Estimates, from a fitted model

Columns: ML-estimated highest optical phonon frequency [wavenumbers]; ML-estimated atomic volume Ω [Å³]
strontium chromium rhenium oxide Sr₂Cr₁.₇Re₀.₃O₆ is 754 11.73
As5 Au7 Gd4 is 192 20.8
KLa₀.₈In₀.₂PdO₃ is 619 15.60
Ga4 O9 Sb2 is 873 12.93
Na1 Sb2 Se6 V1 is 302 25.7
Sr3S4 is 359 25.9
Sr₂Fe₀.₄₇Ni₀.₅Te₀.₈₉₃Mo₀.₀₄₇O₆ is 764 12.46
rubidium lithium molybdate (RbLiMoO₄) [F4̄3m] is 934 17.87